Surrogate-model predictions

a film of C2/m CuAl(112̄) on Pm3̄m VTc(100) was studied in ML-estimated r2SCAN+rVV10, where its work of separation per unit area equals 4.32 J/m^2.

Within ML-estimated r2SCAN+rVV10, a film of Pnma dicobalt silicide (001) on C2/m aluminum niobate (201̄) (remark: this method failed a lab check: work of separation) is found to have a work of separation per unit area of 0.73 J/m^2.

Within ML-estimated r2SCAN+rVV10, a film of P4₂/mnm tin dioxide (110) on I4/mmm Rb₂HgO₂(001) is found to have a work of separation per unit area of 0.46 J/m^2.

Within ML-estimated r2SCAN+rVV10, a film of P2₁3 cobalt monosilicide (110) on P4₂/mnm dititanium nitride (110) is found to have a work of separation per unit area of 4.26 J/m^2.